Estimates from a network trained on simulations for possibly hypothetical materials:

1. ZnSe/Al0.75Ga0.25As0.9375Sb0.0625 on GaAs(110): ML-HSE06 with spin–orbit coupling (remark: this method failed a lab check) valence band offset Ev(ZnSe) − Ev(Al₀.₇₅Ga₀.₂₅As₀.₉₃₇₅Sb₀.₀₆₂₅) -0.80 eV
2. In₀.₀₆₂₅Al₀.₅Ga₀.₄₃₇₅N/Al₀.₁₈₇₅Ga₀.₈₁₂₅N heterojunction, (101̄0) orientation, at the in-plane lattice constant of GaN: ML-HSE06 with spin–orbit coupling (remark: this method failed a lab check) valence band offset Ev(In₀.₀₆₂₅Al₀.₅Ga₀.₄₃₇₅N) − Ev(Al₀.₁₈₇₅Ga₀.₈₁₂₅N) -0.15 eV
3. AlP/Al₀.₂₅Ga₀.₇₅As heterojunction, (001) orientation, at the in-plane lattice constant of In₀.₀₆₂₅Al₀.₉₃₇₅P: ML-HSE06 with spin–orbit coupling (remark: this method failed a lab check) valence band offset Ev(AlP) − Ev(Al₀.₂₅Ga₀.₇₅As) -1.12 eV
4. In₀.₇₅Al₀.₂₅As/AlAs₀.₅Sb₀.₅ heterojunction, (001) orientation, at the in-plane lattice constant of InP: ML-HSE06 with spin–orbit coupling (remark: this method failed a lab check) valence band offset Ev(In₀.₇₅Al₀.₂₅As) − Ev(AlAs₀.₅Sb₀.₅) -0.04 eV
5. ZnS₀.₁₂₅Se₀.₈₇₅/MgSe heterojunction, (001) orientation, at the in-plane lattice constant of MgSe: ML-HSE06 with spin–orbit coupling (remark: this method failed a lab check) valence band offset Ev(ZnS₀.₁₂₅Se₀.₈₇₅) − Ev(MgSe) 1.00 eV
6. In₀.₉₃₇₅Ga₀.₀₆₂₅As/InAs₀.₆₈₇₅P₀.₃₁₂₅ heterojunction, (001) orientation, at the in-plane lattice constant of InP: ML-HSE06 with spin–orbit coupling (remark: this method failed a lab check) valence band offset Ev(In₀.₉₃₇₅Ga₀.₀₆₂₅As) − Ev(InAs₀.₆₈₇₅P₀.₃₁₂₅) 0.15 eV
7. CdSe/In0.8125Al0.1875P on InP(001): ML-HSE06 with spin–orbit coupling (remark: this method failed a lab check) valence band offset Ev(CdSe) − Ev(In₀.₈₁₂₅Al₀.₁₈₇₅P) -0.21 eV
8. CdS₀.₃₁₂₅Se₀.₆₈₇₅/InP₀.₅Sb₀.₅ heterojunction, (110) orientation, at the in-plane lattice constant of Al₀.₈₇₅Ga₀.₁₂₅Sb: ML-HSE06 with spin–orbit coupling (remark: this method failed a lab check) valence band offset Ev(CdS₀.₃₁₂₅Se₀.₆₈₇₅) − Ev(InP₀.₅Sb₀.₅) -1.16 eV
9. Hg₀.₅Mg₀.₅S/InAs₀.₈₁₂₅P₀.₁₈₇₅ heterojunction, (001) orientation, at the in-plane lattice constant of GaSb: ML-HSE06 with spin–orbit coupling (remark: this method failed a lab check) valence band offset Ev(Hg₀.₅Mg₀.₅S) − Ev(InAs₀.₈₁₂₅P₀.₁₈₇₅) -0.97 eV
10. ZnO/In0.125Al0.5Ga0.375N on GaN(0001): ML-HSE06 with spin–orbit coupling (remark: this method failed a lab check) valence band offset Ev(ZnO) − Ev(In₀.₁₂₅Al₀.₅Ga₀.₃₇₅N) 0.27 eV
11. MgS₀.₉₃₇₅Se₀.₀₆₂₅/Ge₀.₉₀₆₂₅Sn₀.₀₉₃₇₅ heterojunction, (110) orientation, at the in-plane lattice constant of Ge: ML-HSE06 with spin–orbit coupling (remark: this method failed a lab check) valence band offset Ev(MgS₀.₉₃₇₅Se₀.₀₆₂₅) − Ev(Ge₀.₉₀₆₂₅Sn₀.₀₉₃₇₅) -2.49 eV
12. Al₀.₁₈₇₅Ga₀.₈₁₂₅As/In₀.₂₅Al₀.₁₂₅Ga₀.₆₂₅As₀.₅P₀.₅ heterojunction, (001) orientation, at the in-plane lattice constant of GaP: ML-HSE06 with spin–orbit coupling (remark: this method failed a lab check) valence band offset Ev(Al₀.₁₈₇₅Ga₀.₈₁₂₅As) − Ev(In₀.₂₅Al₀.₁₂₅Ga₀.₆₂₅As₀.₅P₀.₅) 0.17 eV
13. InAs/In0.25Al0.25Ga0.5Sb on InAs(110): ML-HSE06 with spin–orbit coupling (remark: this method failed a lab check) valence band offset Ev(InAs) − Ev(In₀.₂₅Al₀.₂₅Ga₀.₅Sb) -0.65 eV
14. In₀.₅Ga₀.₅P/Zn₀.₅Cd₀.₅Se heterojunction, (001) orientation, at the in-plane lattice constant of InP: ML-HSE06 with spin–orbit coupling (remark: this method failed a lab check) valence band offset Ev(In₀.₅Ga₀.₅P) − Ev(Zn₀.₅Cd₀.₅Se) 0.52 eV
15. In₀.₂₅Ga₀.₇₅P₀.₃₁₂₅Sb₀.₆₈₇₅/In₀.₁₂₅Ga₀.₈₇₅As heterojunction, (001) orientation, at the in-plane lattice constant of In₀.₃₇₅Ga₀.₆₂₅As: ML-HSE06 with spin–orbit coupling (remark: this method failed a lab check) valence band offset Ev(In₀.₂₅Ga₀.₇₅P₀.₃₁₂₅Sb₀.₆₈₇₅) − Ev(In₀.₁₂₅Ga₀.₈₇₅As) 0.58 eV
16. In₀.₃₇₅Ga₀.₆₂₅As/Al₀.₅₆₂₅Ga₀.₄₃₇₅As₀.₅Sb₀.₅ heterojunction, (001) orientation, at the in-plane lattice constant of InP: ML-HSE06 with spin–orbit coupling (remark: this method failed a lab check) valence band offset Ev(In₀.₃₇₅Ga₀.₆₂₅As) − Ev(Al₀.₅₆₂₅Ga₀.₄₃₇₅As₀.₅Sb₀.₅) -0.09 eV